Estimates for ideal, clean interfaces

At the ML-r2SCAN+rVV10 level, C2/m TiO(001) on P4/mmm FePt(101) shows a work of separation per unit area of 3.03 J/m2. According to ML-r2SCAN+rVV10, a Ni2B(110) [I4/mcm]/BaSe3(100) [P-42_1m] stack (remark: this method failed a lab check: work of separation) has a work of separation per unit area of 2.66 J/m2.